Machine-learning estimates for materials that may not exist.

We ran ML-r2SCAN meta-GGA on H₂Np₂SbSe in P-3m1 and found that its mh* is 2.3 m₀.

When NaO₆VW in Cc is calculated with ML-r2SCAN meta-GGA, the mh* is 4 m₀.

When Cl₄CsKRb₂ in P2₁ is calculated with ML-r²SCAN+rVV10, the mh* is 5 m₀.

We ran ML-r²SCAN+U on Rh₂S₁₃V₄ in P2₁/c and found that its mh* is 3.1 m₀.

When PrAg5F8 in I-4m2 is calculated with ML-r2SCAN meta-GGA, the mh* is 8 m₀.

When Ag₂Cl₁₅Ir₄KTe₁₈ in Pbcn is calculated with ML-r²SCAN+rVV10, the mh* is 1.9 m₀.

When Ca₃Ge₂P₄ in P2₁/c is calculated with ML-r²SCAN+rVV10, the mh* is 0.7 m₀.

When AgBiO₂ in Ibam is calculated with ML-r²SCAN+rVV10, the mh* is 1.6 m₀.

We ran ML-r²SCAN+rVV10 on KS2 in C2/m and found that its mh* is 1.8 m₀.

When Bi₄Ge₃O₇Sb₈Se₁₄ in P-1 is calculated with ML-HSE06 + SOC, the mh* is 0.8 m₀.

When Mg₈O₁₉P₂TiV₃ in C2 is calculated with ML-r²SCAN+U, the mh* is 25 m₀.

When F₅H₇O₁₈ in C2/c is calculated with ML-r²SCAN+rVV10, the mh* is 16 m₀.

We ran ML-r2SCAN meta-GGA on Zn2MoO5 in C2/c and found that its mh* is 2.2 m₀.

When CuIrO₆Sr in C2 is calculated with ML-r2SCAN meta-GGA, the mh* is 10 m₀.

When shannonite (dilead oxide carbonate) is calculated with ML-r²SCAN, averaged at 300 K, over all directions, the average effective mass of holes is 3 m₀.

We ran ML-r²SCAN+rVV10 on Ga12Si2GeC12 in P1 and found that its mh* is 0.9 m₀.